Properties predicted by machine learning for materials that may not exist (not calculations).

largely disordered BeW on top of ZrO2 by ML-r2SCAN (remark: a learned potential made the glass) -> unrelaxed work of separation 3.45 J/m²
crystalline Nb3ScN4 on top of Al2O3, with 2 interfacial O atoms per nm² by ML-r2SCAN (remark: a learned potential made the glass) -> unrelaxed work of separation 3.04 J/m²
Y3Pt on amorphous Al2O3 with 2 O/nm² between them by ML-r2SCAN (remark: a learned potential made the glass) -> unrelaxed work of separation 3.60 J/m²
CrHf on top of ZrO2 by ML-r2SCAN (remark: a learned potential made the glass) -> unrelaxed work of separation 4.09 J/m²
largely disordered CaMo on top of HfSiO4 by ML-r2SCAN (remark: a learned potential made the glass) -> unrelaxed work of separation 3.03 J/m²
crystalline BaWC2 on top of Al2O3, with 7 interfacial O atoms per nm² by ML-r2SCAN (remark: a learned potential made the glass) -> unrelaxed work of separation 1.86 J/m²
largely disordered ScSr on top of HfO2 by ML-r2SCAN (remark: a learned potential made the glass) -> unrelaxed work of separation 3.57 J/m²
LuNb on top of Al2O3 by ML-r2SCAN (remark: a learned potential made the glass) -> unrelaxed work of separation 3.57 J/m²
IrMg on top of SiO2 by ML-r2SCAN (remark: a learned potential made the glass) -> unrelaxed work of separation 1.46 J/m²
crystalline CuTa on top of Al2O3 by ML-r2SCAN (remark: a learned potential made the glass) -> unrelaxed work of separation 2.86 J/m²
PtRe on top of HfO2 by ML-r2SCAN (remark: a learned potential made the glass) -> unrelaxed work of separation 1.94 J/m²
IrBe on amorphous SiO2 by ML-r2SCAN (remark: a learned potential made the glass) -> unrelaxed work of separation 1.57 J/m²
Mn3Ba on top of SiO2 by ML-r2SCAN (remark: a learned potential made the glass) -> unrelaxed work of separation 1.93 J/m²
crystalline TlAlN2 on top of HfO2 by ML-r2SCAN (remark: a learned potential made the glass) -> unrelaxed work of separation 2.15 J/m²
WSi3 on top of ZrO2 by ML-r2SCAN (remark: a learned potential made the glass) -> unrelaxed work of separation 1.78 J/m²
Ni3Tc on top of ZrO2 by ML-r2SCAN (remark: a learned potential made the glass) -> unrelaxed work of separation 2.00 J/m²
crystalline TiC on top of SiO2 by ML-r2SCAN (remark: a learned potential made the glass) -> unrelaxed work of separation 0.81 J/m²
crystalline V3HfC4 on top of HfO2 by ML-r2SCAN (remark: a learned potential made the glass) -> unrelaxed work of separation 1.60 J/m²
crystalline IrW on top of HfO2 by ML-r2SCAN (remark: a learned potential made the glass) -> unrelaxed work of separation 2.91 J/m²
Ba3Sr on top of Al2O3, with 4.5 interfacial O atoms per nm² by ML-r2SCAN (remark: a learned potential made the glass) -> unrelaxed work of separation 2.46 J/m²
crystalline HfWC2 on top of ZrO2 by ML-r2SCAN (remark: a learned potential made the glass) -> unrelaxed work of separation 2.20 J/m²
crystalline AuC on top of HfSiO4 by ML-r2SCAN (remark: a learned potential made the glass) -> unrelaxed work of separation 0.89 J/m²
Au3Ti on top of ZrO2, with 2 interfacial O atoms per nm² by ML-r2SCAN (remark: a learned potential made the glass) -> unrelaxed work of separation 2.96 J/m²
Ru3Zr on top of SiO2 by ML-r2SCAN (remark: a learned potential made the glass) -> unrelaxed work of separation 1.69 J/m²
crystalline MgMoN2 on amorphous HfO2 by ML-r2SCAN (remark: a learned potential made the glass) -> unrelaxed work of separation 2.23 J/m²
crystalline V3Tl on amorphous HfO2 by ML-r2SCAN (remark: a learned potential made the glass) -> unrelaxed work of separation 2.49 J/m²
BiN on amorphous HfSiO4 by ML-r2SCAN (remark: a learned potential made the glass) -> unrelaxed work of separation 0.60 J/m²
crystalline MoVN2 on top of SiO2 by ML-r2SCAN (remark: a learned potential made the glass) -> unrelaxed work of separation 0.81 J/m²
Sr3Nb on top of ZrO2, with 7 interfacial O atoms per nm² by ML-r2SCAN (remark: a learned potential made the glass) -> unrelaxed work of separation 3.17 J/m²
Sr3Ta on top of ZrO2, with 2 interfacial O atoms per nm² by ML-r2SCAN (remark: a learned potential made the glass) -> unrelaxed work of separation 3.39 J/m²
largely disordered AlCu on top of HfO2, with 7 interfacial O atoms per nm² by ML-r2SCAN (remark: a learned potential made the glass) -> unrelaxed work of separation 3.99 J/m²
Al3Ca on top of SiO2 by ML-r2SCAN (remark: a learned potential made the glass) -> unrelaxed work of separation 1.60 J/m²